Task: estimate the ML-r²SCAN+rVV10 result for CaPdBi2 (space group Cmcm).
Answer: plasma frequency ωp 4.10 eV

Q: What does ML-HSE06+SOC give for an AlGaAs (Al fraction 0.3125)/InGaP (In fraction 0.4375) heterostructure, (110) orientation, at the in-plane lattice constant of GaAs (remark: this method failed a lab check)?
A: The band offset CBM(In0.4375Ga0.5625P) − CBM(Al0.3125Ga0.6875As) is -0.07 eV.

Q: What does ML-DFT-r2SCAN give for Sc2O3-MgO-SiO2-TiO2 glass (molar ratio 19:34.5:29.8:16.7) (remark: a learned potential made the glass)?
A: The ΔEf is -3.19 eV atom⁻¹.

Q: What does ML-DFT-r2SCAN give for Mn2GaSn (space group P4/mmm)?
A: The shear modulus μ is 44.7 GPa.

Task: estimate the ML-r²SCAN+rVV10 with HSE06 band edges result for the V(Ag) defect in AgMgGaSe3 (space group Cm) (in the growth that favours it most) (remark: further charges may be stable).
Answer: formation energy with the Fermi level at midgap 0.14 eV

Task: estimate the ML-r²SCAN+rVV10 result for GeO2-PbO-Al2O3 glass (molar ratio 61.5:28.6:9.9) (remark: a learned potential made the glass).
Answer: gravimetric density 5.13 g/cm³

Q: What does ML-DFT-r2SCAN give for a film of CrW on a-Al2O3 (remark: a learned potential made the glass; this method failed a lab check)?
A: The effective metal work function is 4.07 eV.

Q: What does ML-r²SCAN with HSE06 band edges give for Fe on Ca's site in CaWO4 (space group I41/a) (remark: further charges may be stable)?
A: The (+/0) defect level above the top of the valence band is 2.33 eV.

Task: estimate the ML-DFT-r2SCAN result for W in dilute solid solution in body-centered cubic elemental tantalum.
Answer: heat of solution ΔH_sol from the pure element -0.17 eV

Q: What does ML-DFT-PBEsol give for Yb4Mo12C21 (space group Cm)?
A: The predicted VBM–CBM gap is 0.00 eV.

Task: estimate the ML-DFT-HSE06 result for CsRbGa2I8 (space group R-3).
Answer: predicted VBM–CBM gap 3.79 eV

Task: estimate the ML-r²SCAN+rVV10 result for Rb3GaAs2 (space group Pbca).
Answer: bulk elastic modulus 18.2 GPa